Estimates for ideal, clean interfaces

We ran estimated r2SCAN+rVV10 on Fm-3m Al(111) on Pm-3m AuZn(110) and found that its work of separation (WoS) is 2.2 J/m².
When Pm-3m ZrRh3(110) on P21/c Ca3WO6(10-1) is calculated with estimated r2SCAN+rVV10 (remark: this method failed a lab check: work of separation), the work of separation (WoS) is 2.1 J/m².
We ran estimated r2SCAN+rVV10 on NbRh3(110) on a Bi2In4S9(100) substrate (remark: this method failed a lab check: work of separation) and found that its work of separation (WoS) is 1.88 J/m².
When LaS(100) on a BeTe(110) substrate is calculated with estimated r2SCAN+rVV10 (remark: this method failed a lab check: work of separation), the work of separation (WoS) is 0.63 J/m².
We ran estimated r2SCAN+rVV10 on BeTe(100) on an InGaSb2(001) [zincblende (100)] substrate and found that its work of separation (WoS) is 0.84 J/m².
We ran estimated r2SCAN+rVV10 on C2/m Ni3Sn4(100) on Im-3m W(111) and found that its work of separation (WoS) is 4.46 J/m².
We ran estimated r2SCAN+rVV10 on LaB6(111) on a Hf3AlN(001) substrate and found that its work of separation (WoS) is 2.34 J/m².
When Li(100) on an Ir(111) substrate is calculated with estimated r2SCAN+rVV10, the work of separation (WoS) is 3.39 J/m².
We ran estimated r2SCAN+rVV10 on Fm-3m NiSi2(111) on Pnma TiSi(001) and found that its work of separation (WoS) is 2.89 J/m².
When HoTl(100) on a Nb6C5(110) substrate is calculated with estimated r2SCAN+rVV10, the work of separation (WoS) is 3.65 J/m².
When MoP2(111) on an As(0001) substrate is calculated with estimated r2SCAN+rVV10, the work of separation (WoS) is 0.73 J/m².
When F-43m GaP(110) on Pm-3m KZnF3(100) is calculated with estimated r2SCAN+rVV10, the work of separation (WoS) is 0.97 J/m².
When P4/mmm K2PtCl4(100) on Fm-3m ThO2(111) is calculated with estimated r2SCAN+rVV10, the work of separation (WoS) is 0.28 J/m².
We ran estimated r2SCAN+rVV10 on NiSi(001) on a BeTe(110) substrate (remark: this method failed a lab check: work of separation) and found that its work of separation (WoS) is 0.97 J/m².
When Pm-3m LaB6(111) on R-3 CaPtF6(01-12) is calculated with estimated r2SCAN+rVV10 (remark: this method failed a lab check: work of separation), the work of separation (WoS) is 1.06 J/m².
When TaC(100) on a Nb2B3(010) substrate is calculated with estimated r2SCAN+rVV10, the work of separation (WoS) is 5.37 J/m².